According to ML-r²SCAN+D3, amorphous Ge0.12As0.33Se0.55 (remark: a learned potential made the glass) has a form. energy of -0.06 eV per atom.
According to ML-r2SCAN, amorphous Si0.56La0.38Sr0.06O1.75 (remark: a learned potential made the glass) has a form. energy of -3.29 eV per atom.
According to ML-r²SCAN+D3, amorphous Ge0.39Si0.06Se0.55 (remark: a learned potential made the glass) has a form. energy of -0.18 eV per atom.
According to ML-r²SCAN+D3, amorphous As16S8Te76 (remark: a learned potential made the glass) has a form. energy of 0.11 eV per atom.